Machine-learning estimates for materials that may not exist (not simulated directly).

AsI₂SbSeTe in #2 was studied in ML-HSE, where its predicted band gap equals 1.53 eV. Within ML-r²SCAN, Cs₂CuFeH₆ in #164 is found to have a formation energy of -0.18 eV per atom. Within ML-r2SCAN+rVV10, bilayer Sb2S3 (remark: this method failed a lab check) is found to have a work of separation of 0.291 J/m². the Si₀.₇₅Ge₀.₂₅/Zn₀.₈₁₂₅Cd₀.₁₈₇₅Se heterojunction, coherently strained to (110)-oriented Ge was studied in ML-HSE06 with spin–orbit coupling (remark: this method failed a lab check), where its electron barrier from the first layer into the second equals 0.11 eV. AgB₂Cl₁₃NaTl₅ in #71 was studied in ML-r2SCAN+rVV10, where its mean electron effective mass equals 0.90 electron masses. amorphous Ge14In60Se26 was studied in ML-r2SCAN+rVV10 (remark: a learned potential made the glass), where its density equals 6.08 g/cm³. a Ru₂Si (010)/BeAl₂S₄ (110) [Fd-3m] junction was studied in ML-r2SCAN+rVV10 (remark: this method failed a lab check), where its work of separation equals 1.39 J/m². Within ML-r2SCAN with HSE06 band edges, NbPtSi on 3C-SiC (001) (remark: this method failed a lab check) is found to have an electron barrier of 0.56 eV. BaCu₂O₂ (001) with a ScTaO₄ (010) overlayer was studied in ML-r2SCAN+rVV10 with HSE06 band edges, where its valence offset (film less substrate) equals -2.25 eV. amorphous As21Sb29Ge28Te22 was studied in ML-r2SCAN with HSE06's shift (remark: a learned potential made the glass; this method failed a lab check), where its predicted Tauc gap equals 0.31 eV. Within ML-r2SCAN+rVV10, the (001) surface of MgNb2Ir3Sb3 in Cc (from the bulk band edges) is found to have an ionization potential of 4.36 eV. Within ML-r²SCAN, TcTlZr₂ in #225 is found to have a formation energy of -0.15 eV per atom. Within ML-r2SCAN+rVV10 with HSE06 band edges, monolayer SnSe2 on Pt(100) (remark: this method failed a lab check) is found to have an electron barrier of 0.16 eV. Al₂O₃-Ta₂O₅-HfO₂ glass (molar ratio 33.1:24.4:42.5) was studied in ML-r2SCAN+rVV10 (remark: a learned potential made the glass), where its density equals 6.80 g/cm³. the GaSb/In₀.₃₁₂₅Ga₀.₆₈₇₅As₀.₇₅Sb₀.₂₅ heterojunction, coherently strained to (110)-oriented GaAs was studied in ML-HSE06 with spin–orbit coupling (remark: this method failed a lab check), where its electron barrier from the first layer into the second equals -0.10 eV. Al₂₈Ir₃Mo₂Pr₃Ru₁₂ in #123 was studied in ML-r²SCAN, where its shear modulus equals 98 GPa. Within ML-r²SCAN, the Ca₃Ti/Al₂O₃ interface (remark: a learned potential made the glass; this method failed a lab check) is found to have an effective work function of 3.29 eV. Within ML-r²SCAN, amorphous Nb61Ti39 oxide (remark: a learned potential made the glass) is found to have a static dielectric constant of 27.1. AgNbO3/K0.5Ag0.5TaO3 on Ba0.5Sr0.5TiO3(001) was studied in an ML model of a dielectric-dependent hybrid with spin–orbit coupling (remark: this method failed a lab check), where its electron barrier from the first layer into the second equals 0.71 eV. HgMg₃₄Se₃₆Zn in #164 was studied in ML-r2SCAN+rVV10, where its formation energy equals -1.42 eV per atom. Within ML-r2SCAN+U, AuB₂O₇SnTi in #4 is found to have a bulk modulus of 78 GPa. Within ML-r²SCAN, the crystalline Ag₃Sr/ZrO₂ interface, with 2 interfacial O atoms per nm² (remark: a learned potential made the glass; this method failed a lab check) is found to have an effective work function of 3.89 eV. Within ML-r2SCAN+rVV10, LaGaO₃ (120) (orthorhombic perovskite structure) covered by Sb (0001) (remark: this method failed a lab check) is found to have a work of separation of 0.39 J/m². AuCu₃Li₂ in #189 was studied in ML-r²SCAN, where its shear modulus equals 33.3 GPa.